{"compound": "Ni₂CO₄", "space_group": "Fd3̄m, no. 227", "method": "ML-r2SCAN+U", "mean linear CTE at room temperature [10⁻⁶/K]": 7.6}
{"compound": "two-layer 1T-Nb₂CS₂", "method": "ML-r2SCAN+rVV10", "remark": "this method failed a lab check", "separation energy per unit area [J/m²]": 0.393}
{"compound": "amorphous Nb65Sr30Sc5 oxynitride with 20% N", "method": "ML-r2SCAN with HSE06's shift", "remark": "a learned potential made the glass; this method failed a lab check", "predicted Tauc optical gap [eV]": 3.68}
{"compound": "BaMgNiF₆", "space_group": "C2, no. 5", "method": "ML-r2SCAN+U and HSE06", "total (electronic + ionic) dielectric constant": 6.8}
{"compound": "RhSb/SiGe(001) contact", "method": "ML-r2SCAN with HSE06 band edges", "remark": "this method failed a lab check", "electron Schottky barrier [eV]": 0.79}
{"compound": "Mg₄BeSi₁₀O₂₅", "space_group": "Cmme, no. 67", "method": "ML-r2SCAN", "total (electronic + ionic) dielectric constant": 4.33}
{"compound": "Ni(001) on FeSi-type CoSi(110)", "method": "ML-r2SCAN+rVV10", "remark": "this method failed a lab check", "interface separation energy [J/m²]": 4.14}
{"compound": "Cs₂SbH", "space_group": "P4/nmm, no. 129", "method": "ML-HSE06 with spin-orbit coupling where it matters, over all directions", "electron effective mass m* [m_0]": 0.36}
{"compound": "SrIn₂O₄", "space_group": "P1̄, no. 2", "system": "T/K = 300", "method": "ML-r2SCAN", "lattice contribution to thermal conductivity in the isotopically pure limit [W/mK]": 4.2}
{"compound": "F-43m BP(111)B on Pnnm In4Te3(010)", "method": "ML-r2SCAN+rVV10 with HSE06 band edges", "valence band offset (BP relative to In₄Te₃) [eV]": -0.65}
{"compound": "Al₂CS", "space_group": "P4̄m2, no. 115", "system": "Be incorporated on the Al sublattice (Be_Al), at the allowed chemical potentials that minimize its formation energy", "method": "ML-r2SCAN with HSE06 band edges", "remark": "further charges may be stable", "defect formation energy at mid-gap [eV]": 1.88}
{"compound": "Ca₄MgBe₂", "space_group": "R3̄m, no. 166", "method": "ML-r2SCAN", "free-carrier plasma frequency [eV]": 3.21}
{"compound": "V(110) on scheelite-type CaMoO₄(001)", "method": "ML-r2SCAN+rVV10 with HSE06 band edges", "electron Schottky barrier [eV]": 0.57}
{"compound": "Ca₃MnTi₈F₄₀", "space_group": "Cm, no. 8", "method": "ML-PBE0", "total (electronic + ionic) dielectric constant": 7.3}
{"compound": "AgMg₃", "space_group": "Pm3̄m, no. 221", "system": "(221) facet", "method": "ML-r2SCAN", "work function φ [eV]": 3.81}
{"compound": "Mn in Al at 450 K", "method": "ML-r2SCAN", "GB segregation free energy [eV]": -0.10}